ML-r²SCAN predicts that Cs2SrPbF6 [P-3c1] (at 300 K) has a lattice thermal conductivity without isotope scattering of 0.70 W/mK. ML-r2SCAN+rVV10 predicts that C<sub>10</sub>H<sub>12</sub>BrNO<sub>4</sub> [P-1] has an average LTC at 300 K excluding isotope scattering, from r2SCAN Boltzmann transport calculations of 1.44 W/mK. ML-r2SCAN+U predicts that NaNiFeF6 [P-31c] (at 300 K) has a lattice thermal conductivity without isotope scattering of 3.4 W/mK. ML-r2SCAN+rVV10 gives SnPbAt<sub>4</sub> [P2/m] (at 300 K) a lattice thermal conductivity without isotope scattering of 0.57 W/mK. ML-r²SCAN gives InCu<sub>2</sub>BS<sub>4</sub> [I-42m] an average LTC at 300 K excluding isotope scattering, from r2SCAN Boltzmann transport calculations of 5.6 W/mK. ML-r²SCAN gives ZrMg<sub>2</sub>O<sub>4</sub> [P4<sub>3</sub>22] an average LTC at 300 K excluding isotope scattering, from r2SCAN Boltzmann transport calculations of 10.8 W/mK. ML-r²SCAN predicts that HfGe<sub>2</sub>O<sub>6</sub> [Pbcn] (temperature: 300) has an average LTC at 300 K excluding isotope scattering, from r2SCAN Boltzmann transport calculations of 10.4 W/mK. ML-r2SCAN+U gives TiFe<sub>3</sub>Bi<sub>3</sub>BaO<sub>12</sub> [R3] (at 300 K) a lattice thermal conductivity without isotope scattering of 2.03 W/mK. ML-r2SCAN+rVV10 predicts that Cs3 O2 S2 Ta1 [Pnma] (temperature: 300) has an average LTC at 300 K excluding isotope scattering, from r2SCAN Boltzmann transport calculations of 0.46 W/mK. ML-r²SCAN predicts that CuP<sub>3</sub>O<sub>9</sub> [Cc] (at 300 K) has a lattice thermal conductivity without isotope scattering of 3.17 W/mK. ML-r²SCAN gives Ni15O16 [I4/mmm] an average LTC at 300 K excluding isotope scattering, from r2SCAN Boltzmann transport calculations of 18.6 W/mK. ML-r2SCAN+rVV10 predicts that Na2Ge2S5 [P-3m1] (at 300 K) has a lattice thermal conductivity without isotope scattering of 2.90 W/mK. ML-r2SCAN+D4 predicts that Na<sub>4</sub>K<sub>2</sub>PI<sub>3</sub> [P-3m1] (temperature: 300) has an average LTC at 300 K excluding isotope scattering, from r2SCAN Boltzmann transport calculations of 0.63 W/mK. ML-r2SCAN+rVV10 gives BiYTe<sub>3</sub> [R3m] (at 300 K) a lattice thermal conductivity without isotope scattering of 2.33 W/mK. ML-r2SCAN+rVV10 gives InMgAgS<sub>3</sub> [Cm] (temperature: 300) an average LTC at 300 K excluding isotope scattering, from r2SCAN Boltzmann transport calculations of 1.55 W/mK. ML-r²SCAN gives Cs3 O4 Ta1 [Pmmn] an average LTC at 300 K excluding isotope scattering, from r2SCAN Boltzmann transport calculations of 0.63 W/mK. ML-r2SCAN+U gives ZrCrMnO<sub>6</sub> [P4<sub>2</sub>nm] (at 300 K) a lattice thermal conductivity without isotope scattering of 7.2 W/mK. ML-r2SCAN+rVV10 gives Mn<sub>2</sub>Sr<sub>2</sub>Sb<sub>2</sub>O [P6<sub>3</sub>/mmc] (at 300 K) a lattice thermal conductivity without isotope scattering of 5.0 W/mK. ML-r²SCAN gives InBiSe<sub>3</sub> [R-3m] (at 300 K) a lattice thermal conductivity without isotope scattering of 1.39 W/mK. ML-r²SCAN predicts that LaTiVO6 [C2/m] (at 300 K) has a lattice thermal conductivity without isotope scattering of 2.58 W/mK. ML-r²SCAN gives Ca<sub>5</sub>OS<sub>4</sub> [I-4m2] an average LTC at 300 K excluding isotope scattering, from r2SCAN Boltzmann transport calculations of 5.7 W/mK. ML-r2SCAN+rVV10 predicts that Au<sub>3</sub>RbS<sub>2</sub> [P-3m1] (at 300 K) has a lattice thermal conductivity without isotope scattering of 0.54 W/mK. ML-r²SCAN predicts that InIrS3 [C2/m] (at 300 K) has a lattice thermal conductivity without isotope scattering of 11.0 W/mK. ML-r2SCAN+rVV10 gives In<sub>12</sub>Y<sub>2</sub>Ca<sub>3</sub>Sb<sub>13</sub>As<sub>3</sub> [I-4] an average LTC at 300 K excluding isotope scattering, from r2SCAN Boltzmann transport calculations of 0.87 W/mK.